Estimated by a model fitted to DFT

Compound & Method & Remark & Ideal work of separation (W_sep) [J/m²] \\
\hline
YGa2(10-11)/GaAs(110) & ML-r2SCAN+rVV10 & this method failed a lab check: work of separation & 1.52 \\
YF3(101)/Th3N4(0001) & ML-r2SCAN+rVV10 & - & 1.22 \\
YZn(100)/Cr(111) & ML-r2SCAN+rVV10 & - & 3.25 \\
Hf(10-11)/PbSe(110) & ML-r2SCAN+rVV10 & this method failed a lab check: work of separation & 2.18 \\
Pm-3m ZrRh3(110) on P63/mmc Zr(0001) & ML-r2SCAN+rVV10 & - & 5.24 \\
rhombohedral Al2O3(0001)/ThCu2P2(0001) & ML-r2SCAN+rVV10 & - & 0.81 \\
In2Ge2O7(110)/CsN3(112) & ML-r2SCAN+rVV10 & - & 0.65 \\
Nd(0001)/TlAsS2(001) & ML-r2SCAN+rVV10 & this method failed a lab check: work of separation & 2.26 \\